These calculated values have been blurred a little, so none is exact.

Checked the approximate HSE06 hybrid DFT binding energy (energy cost of separating the pair) for Y_La^{×} + V_O′′ → (Y_La-V_O)′′ for an O vacancy adjacent to Y substituting for La in hexagonal La2O3 and got 0.28 eV.
If you need the binding energy (energy cost of separating the pair) for B_Si′ + V_Si^{×} → (B_Si-V_Si)′ for a Si vacancy adjacent to B substituting for Si in 4H-SiC (remark: B_Si–v_Si can rearrange into a lower defect; v_Si can rearrange into a lower defect), approximate r2SCAN meta-GGA gives 0.07 eV.
For the binding energy (energy cost of separating the pair) for P_Si′′′ + P_Si′ → (P_Si-P_Si)′′′′ for P on Si's site next to P on Si's site in Si2N2O (Cmc21) (remark: some electrons of P_Si–P_Si(-4) may be the host's own; P_Si–P_Si(-4) may not be converged; some electrons of P_Si(-3) may be the host's own), the approximate HSE06 hybrid DFT value is about -0.64 eV.
The entry for a Ga vacancy adjacent to C substituting for As in GaAs (remark: C_As–v_Ga can rearrange into a lower defect; v_Ga can rearrange into a lower defect) records the approximate HSE06 hybrid DFT binding energy (energy cost of separating the pair) for E_F at the CBM as about -0.82 eV.
The approximate r2SCAN meta-GGA result for the binding energy (energy cost of separating the pair) for Al_In^{×} + Mg_In′ → (Al_In-Mg_In)′ of Mg substituting for In adjacent to Al substituting for In in cubic In2O3 is 0.22 eV.
In this work, the binding energy (energy cost of separating the pair) for Ge_Al^{•} + Y_Al^{×} → (Ge_Al-Y_Al)^{•} for Y substituting for Al adjacent to Ge substituting for Al in α-Al2O3 at the approximate HSE06 hybrid DFT level is about 0.46 eV.
For a system consisting of N on O's site next to Si on Zr's site in monoclinic ZrO2 (P21/c) (remark: N_O–Si_Zr(+5) can rearrange into a lower defect; N_O–Si_Zr(+5) may not be converged), the approximate r2SCAN meta-GGA binding energy (energy cost of separating the pair) for N_O^{•••••} + Si_Zr^{×} → (N_O-Si_Zr)^{•••••} is 2.43 eV.
For reference, the approximate HSE06 hybrid DFT binding energy (energy cost of separating the pair) for E_F at the CBM for the C interstitial adjacent to a substitutional Al impurity in Si (remark: Al_Si–C_i can rearrange into a lower defect) is about 0.21 eV.
The approximate r2SCAN meta-GGA value of the binding energy (energy cost of separating the pair) for B_Be′ + B_Be^{×} → (B_Be-B_Be)′ for B substituting for Be adjacent to B substituting for Be in wurtzite BeO is about 2.7 eV.
